These calculated values have been blurred a little, so none is exact

formula & case & functional & barrier to long-range migration in three dimensions [eV] \\
\hline
zinc-blende GaAs & nickel diffusing interstitially, neutral & approximate DFT-HSE06 & 0.78 \\